Estimates for ideal, clean interfaces

Fm-3m LaH2(110) on Pm-3n V3Sb(110) | ML-predicted r2SCAN+rVV10 | W_sep: 2.51 J/m2
AlGaAs2(112) [zincblende (110)]/SrTiO3(110) junction | ML-predicted r2SCAN+rVV10 | W_sep: 1.45 J/m2
ScAl3(110)/HoRh(111) junction | ML-predicted r2SCAN+rVV10 | W_sep: 3.53 J/m2
Pbam Ru5Si3(110) on Pnma NiSi(001) | ML-predicted r2SCAN+rVV10 | W_sep: 4.2 J/m2